Surrogate-model predictions

According to ML-r2SCAN, Ge atom at an interstitial site carrying total charge +4 in ZnTe (F-43m) (zinc-blende) has a migration energy of 1.35 eV.